Crystal & Theory & Remark & Electron barrier from the first layer into the second [eV] \\
\hline
Ge0.03125Si0.96875–Ge0.28125Si0.71875 heterointerface, coherently strained to (001)-oriented Si0.25Ge0.75 & ML-HSE06 + SOC & this method failed a lab check & 0.21 \\